Estimates, from a fitted model

For each compound: ML-estimated heat conductivity [W m⁻¹ K⁻¹]; ML-estimated highest phonon frequency [cm⁻¹]; ML-estimated point of fusion [K]; ML-estimated volume per atom [Å³]
Pr0.7Sm1.3Si2O7 = 1.43, 1000, 1815, 12.86
Gd2W3O12 = 2.34, 950, 1508, 14.81
GaGeS3 = 2.54, 430, 1004, 21.2
Al0.7Ga0.3I3 = 0.75, 370, 509, 41.8
Rb2CsI3 = 0.95, 81, 856, 49.2
Zr0.77Ti0.23CoSb = 11.6, 270, 1853, 18.21
Ti3N4Sb4 = 12.8, 620, 1321, 15.88
MoNiCr2P6 = 5.0, 450, 1448, 13.78
SmRh0.9Cu2.1B = 17.5, 590, 1380, 14.32
Tl3W2I3Cl12 = 0.53, 380, 529, 30.7
Ba5Al2Sb6 = 0.92, 260, 1395, 36.6